Surrogate-model predictions

Fd-3m ZrW2(100) on Pnma CaSnO3(100) by ML-predicted r2SCAN+rVV10 (remark: this method failed a lab check: work of separation) => ideal work of separation 3.31 J/m^2
tetragonal CoPt(101)/orthorhombic FeAl6(111) interface by ML-predicted r2SCAN+rVV10 => ideal work of separation 3.85 J/m^2
tetragonal RbN3(112)/tetragonal Cu2CdSiTe4(110) interface by ML-predicted r2SCAN+rVV10 => ideal work of separation 0.48 J/m^2
P42/mnm Ti2N(210) on Pmmn CrSBr(001) by ML-predicted r2SCAN+rVV10 (remark: this method failed a lab check: work of separation) => ideal work of separation 0.66 J/m^2
hexagonal Lu(0001)/cubic LaP(100) interface by ML-predicted r2SCAN+rVV10 (remark: this method failed a lab check: work of separation) => ideal work of separation 2.02 J/m^2
hexagonal Ti2GaN(0001)/orthorhombic BaPd(010) interface by ML-predicted r2SCAN+rVV10 => ideal work of separation 1.44 J/m^2
orthorhombic PtO2(100)/trigonal SrMg2N2(0001) interface by ML-predicted r2SCAN+rVV10 => ideal work of separation 2.45 J/m^2
orthorhombic TaB(001)/SnSe(100) (Pnma) interface by ML-predicted r2SCAN+rVV10 (remark: this method failed a lab check: work of separation) => ideal work of separation 1.85 J/m^2
Fm-3m Fe3Al(100) on Fm-3m YSb(100) by ML-predicted r2SCAN+rVV10 => ideal work of separation 2.01 J/m^2
tetragonal Ta2Si(112)/cubic YNi2(111) interface by ML-predicted r2SCAN+rVV10 => ideal work of separation 4.38 J/m^2
Pm-3m MgAu(100) on P-3m1 Ag2F(10-10) by ML-predicted r2SCAN+rVV10 => ideal work of separation 2.91 J/m^2
hexagonal NiSb(10-11)/cubic TiN(100) interface by ML-predicted r2SCAN+rVV10 => ideal work of separation 1.96 J/m^2
orthorhombic ScSi(111)/hexagonal MoC(11-20) interface by ML-predicted r2SCAN+rVV10 => ideal work of separation 3.8 J/m^2
Pm-3m YbHg(100) on Ia-3 Lu2O3(100) by ML-predicted r2SCAN+rVV10 (remark: this method failed a lab check: work of separation) => ideal work of separation 1.58 J/m^2
Fd-3m NdPt2(110) on Pnma SrRuO3(100) by ML-predicted r2SCAN+rVV10 => ideal work of separation 3.71 J/m^2
P63mc ZnO(10-10) on Fm-3m Li2Te(111) by ML-predicted r2SCAN+rVV10 => ideal work of separation 1.01 J/m^2
tetragonal SrMoO4(001)/trigonal BaSb2O6(10-12) interface by ML-predicted r2SCAN+rVV10 => ideal work of separation 1.06 J/m^2
monoclinic La2SiO5(010)/trigonal ZrSe2(0001) interface by ML-predicted r2SCAN+rVV10 => ideal work of separation 0.38 J/m^2
tetragonal PbTiO3(210)/orthorhombic SrZrO3(001) interface by ML-predicted r2SCAN+rVV10 => ideal work of separation 1.75 J/m^2
P63/mmc Ta2AlC(0001) on Pnma BaH2(001) by ML-predicted r2SCAN+rVV10 (remark: this method failed a lab check: work of separation) => ideal work of separation 1.41 J/m^2
tetragonal Pa(110)/tetragonal Ni2B(101) interface by ML-predicted r2SCAN+rVV10 => ideal work of separation 4.52 J/m^2
monoclinic Co2Al9(001)/tetragonal Cu2ZnGeTe4(001) interface by ML-predicted r2SCAN+rVV10 (remark: this method failed a lab check: work of separation) => ideal work of separation 1.63 J/m^2
cubic Ca2Nb2O7(110)/rhombohedral RbDyO2(10-14) interface by ML-predicted r2SCAN+rVV10 => ideal work of separation 0.96 J/m^2
Pm-3m ZrIr3(100) on Cmcm ZrSi2(010) by ML-predicted r2SCAN+rVV10 => ideal work of separation 5.83 J/m^2
hexagonal MoC(10-10)/tetragonal InGaSb2(001) [zincblende (100)] interface by ML-predicted r2SCAN+rVV10 (remark: this method failed a lab check: work of separation) => ideal work of separation 1.75 J/m^2
R-3m PdCoO2(01-12) on I4/mmm MoSi2(101) by ML-predicted r2SCAN+rVV10 => ideal work of separation 2.67 J/m^2
P4/mmm FePt(101) on I-42d CuGaS2(101) by ML-predicted r2SCAN+rVV10 (remark: this method failed a lab check: work of separation) => ideal work of separation 1.43 J/m^2
cubic LaH2(111)/hexagonal ScAl3C3(0001) interface by ML-predicted r2SCAN+rVV10 (remark: this method failed a lab check: work of separation) => ideal work of separation 1.46 J/m^2
cubic LiCl(100)/cubic InSb(110) interface by ML-predicted r2SCAN+rVV10 => ideal work of separation 0.2 J/m^2
tetragonal Ni3P(110)/trigonal SrMg2Bi2(0001) interface by ML-predicted r2SCAN+rVV10 (remark: this method failed a lab check: work of separation) => ideal work of separation 1.49 J/m^2
Pm-3m YZn(100) on Pnma BeAl2O4(100) by ML-predicted r2SCAN+rVV10 (remark: this method failed a lab check: work of separation) => ideal work of separation 2.23 J/m^2
monoclinic MoTe2(001)/hexagonal TaSi2(10-10) interface by ML-predicted r2SCAN+rVV10 => ideal work of separation 1.38 J/m^2